Ba3Ag2Zn2As4 (P-3m1) by ML-r2SCAN+rVV10 -> longitudinal wave speed cL 4.00 km/s
La5TeAsAu3 (C2/m) by ML-r2SCAN+rVV10 -> longitudinal wave speed cL 3.30 km/s
Sr-Rh-Sn compound Sr3Rh7Sn2 (R-3m) by ML-DFT-r2SCAN -> longitudinal wave speed cL 4.56 km/s
Mg2Zr4ScIn2Co (Pmc21) by ML-DFT-r2SCAN -> longitudinal wave speed cL 4.88 km/s
Ag-Ga compound Ag2Ga13 (P-1) by ML-DFT-r2SCAN -> longitudinal wave speed cL 3.55 km/s
InZnTeSb (R3m) by ML-r2SCAN+rVV10 -> longitudinal wave speed cL 3.64 km/s
Ca2MgAlCu4Ge2 (P4/nmm) by ML-DFT-r2SCAN -> longitudinal wave speed cL 4.94 km/s
NbPaBr5O2 (P3m1) by ML-r2SCAN+rVV10 -> longitudinal wave speed cL 2.86 km/s
CuPd4 (I4/mmm) by ML-DFT-r2SCAN -> longitudinal wave speed cL 4.72 km/s
strontium silver fluoride (SrAg2F8) (I-4) by ML-DFT-r2SCAN -> longitudinal wave speed cL 3.05 km/s
Ba4Ge5Si2 (P2/m) by ML-DFT-r2SCAN -> longitudinal wave speed cL 4.02 km/s
HfLu3C3Pd (R3m) by ML-DFT-r2SCAN -> longitudinal wave speed cL 4.66 km/s
thallium silver scandium chloride (TlAgScCl6) (C2) by ML-r2SCAN+rVV10 -> longitudinal wave speed cL 2.91 km/s
IrFe3Al2Mg3Nd2 (P-3m1) by ML-DFT-r2SCAN -> longitudinal wave speed cL 4.60 km/s
Sr2LaGaS5 (Cmc21) by ML-r2SCAN+rVV10 -> longitudinal wave speed cL 4.44 km/s
CaY5In3 (P63/mcm) by ML-DFT-r2SCAN -> longitudinal wave speed cL 4.30 km/s
KRu11O44(BrO3) (P1) by ML-DFT-r2SCAN -> longitudinal wave speed cL 2.69 km/s
Tb-Ta-Sn compound Tb3TaSn2 (P-3m1) by ML-DFT-r2SCAN -> longitudinal wave speed cL 3.74 km/s
LaScTi3In2Pt9 (P4/mmm) by ML-DFT-r2SCAN -> longitudinal wave speed cL 4.14 km/s
Zn3SrSb4As4O24 (P2_1/c) by ML-DFT-r2SCAN -> longitudinal wave speed cL 5.91 km/s
Sr3Al2NbO9 (P1) by ML-DFT-r2SCAN -> longitudinal wave speed cL 7.41 km/s
Tl2Si3O7 (P-42_1m) by ML-DFT-r2SCAN -> longitudinal wave speed cL 3.97 km/s
RbPd2S3 (R-3m) by ML-DFT-r2SCAN -> longitudinal wave speed cL 3.45 km/s
Sr2Nb2O7 (C2/m) by ML-DFT-r2SCAN -> longitudinal wave speed cL 5.17 km/s